Predictions of a model fitted to DFT (not first-principles results)

According to ML-r²SCAN shifted to the HSE06 gap, Rb3AuO (P63/mmc) has a direct absorption coefficient at 589 nm of 1.0 per μm.